Learned estimates of DFT results for real and hypothetical materials

When Ba2NaPuAuS9 (Cmcm) is calculated with ML-r²SCAN+rVV10, the hole effective mass m_p* is 2.60 m_e.
We ran ML-r²SCAN on Ag4AuF7 (P-1) and found that its hole effective mass m_p* is 5.0 m_e.
When NdCdB5O10 (P2_1/c) is calculated with ML-r²SCAN, the hole effective mass m_p* is 11.0 m_e.
When Ag6CuF8 (R-3) is calculated with ML-r²SCAN, the hole effective mass m_p* is 10.3 m_e.
When Ag4TiTe4 (I-42m) is calculated with ML-r²SCAN+rVV10, the hole effective mass m_p* is 0.84 m_e.
We ran ML-HSE06 with spin-orbit coupling where it matters, averaged at 300 K, over all directions on Zn3Ga2N4 (P63/mmc) and found that its avg. m_h* at the HSE06 level is 1.12 m_e.
When KSb4O6Cl (P6/mmm) is calculated with ML-r²SCAN+rVV10, the hole effective mass m_p* is 1.30 m_e.
We ran ML-r²SCAN on Na4SnO3 (Cc) and found that its hole effective mass m_p* is 2.62 m_e.
When AgP15 (P1) is calculated with ML-HSE06 with spin-orbit coupling where it matters, averaged at 300 K, over all directions, the avg. m_h* at the HSE06 level is 1.05 m_e.
We ran ML-r²SCAN on YSeF (P4/nmm) and found that its hole effective mass m_p* is 0.59 m_e.
We ran ML-r²SCAN on K3Cu3P2 (R-3m) and found that its hole effective mass m_p* is 1.36 m_e.
When Sm4Lu2O9 (C2/m) is calculated with ML-r²SCAN, the hole effective mass m_p* is 4.7 m_e.